A fitted model's guesses for materials that may not exist (not calculations).

With ML-r2SCANh, we obtain for triclinic In3Ga27Mn2O48 (P1, no. 1) a ΔE_f of -2.06 eV/atom.
With ML-DFT (r2SCAN), we obtain for rhombohedral Sr9Ge3Cu6Sn6Sb2Se32 (R3, no. 146) a ΔE_f of -0.96 eV/atom.
Calculations on monoclinic Zn2Ge2As3P (C2, no. 5) with ML-hybrid DFT (HSE06) yield a ΔE_f of -0.24 eV/atom.
Calculations on Li2Zr3Cd4 (Pca21) with ML-DFT (r2SCAN) yield a ΔE_f of -0.13 eV/atom.
With ML-DFT (r2SCAN), we obtain for orthorhombic Cd3SnMo6RhS13 (Amm2, no. 38) a ΔE_f of -0.76 eV/atom.
With ML-DFT (r2SCAN), we obtain for ScFeCo2Ir2Al2 (P-4m2) a ΔE_f of -0.68 eV/atom.
With ML-DFT (r2SCAN), we obtain for Cd6BiSe3I6Cl3 (P-3m1) a ΔE_f of -0.83 eV/atom.
Calculations on tetragonal Sr2ZrIr4Ge3 (P-4m2, no. 115) with ML-DFT (r2SCAN) yield a ΔE_f of -0.74 eV/atom.
With ML-r2SCAN+rVV10, we obtain for triclinic Cs3Mg2BaAs3 (P1, no. 1) a ΔE_f of -0.85 eV/atom.
With ML-DFT (r2SCAN), we obtain for orthorhombic LaCuIn4 (Cmcm, no. 63) a ΔE_f of -0.41 eV/atom.
With ML-DFT (r2SCAN), we obtain for orthorhombic AlSi2C2N (Cmc2_1, no. 36) a ΔE_f of -0.64 eV/atom.
Calculations on SrMg2GeS4 (Cm) with ML-DFT (r2SCAN) yield a ΔE_f of -1.45 eV/atom.
With ML-r2SCAN+rVV10, we obtain for triclinic In7Ga7Te15Se2 (P1, no. 1) a ΔE_f of -0.44 eV/atom.
With ML-r2SCAN+rVV10, we obtain for orthorhombic Pd5P4Te (Immm, no. 71) a ΔE_f of -0.35 eV/atom.
With ML-hybrid DFT (HSE06), we obtain for Ca2Hf3Te2As2O17 (P-1) a ΔE_f of -2.37 eV/atom.
With ML-DFT (r2SCAN), we obtain for hexagonal Au2Zr3Ge3 (P6_3/mcm, no. 193) a ΔE_f of -0.64 eV/atom.
Calculations on orthorhombic CaY3B5PdRh10 (Pmm2, no. 25) with ML-DFT (r2SCAN) yield a ΔE_f of -0.74 eV/atom.
With ML-DFT (PBEsol), we obtain for rhombohedral Sm2MgSi2S2 (R-3m, no. 166) a ΔE_f of -1.32 eV/atom.
With ML-r2SCAN+rVV10, we obtain for orthorhombic Cs2TlOCl (Cmcm, no. 63) a ΔE_f of -1.57 eV/atom.
With ML-DFT (r2SCAN), we obtain for Ir2VGe (Cmcm) a ΔE_f of -0.40 eV/atom.
Calculations on orthorhombic Y3Rh6Ga5 (Pmmn, no. 59) with ML-DFT (r2SCAN) yield a ΔE_f of -0.89 eV/atom.
With ML-r2SCAN+rVV10, we obtain for monoclinic Si3H2Cl2O3 (C2/m, no. 12) a ΔE_f of -1.66 eV/atom.
With ML-r2SCAN+rVV10, we obtain for monoclinic Ta2Te3 (P2_1/m, no. 11) a ΔE_f of -0.36 eV/atom.
With ML-r2SCAN+rVV10, we obtain for orthorhombic PtSc2S4 (Cmmm, no. 65) a ΔE_f of -1.60 eV/atom.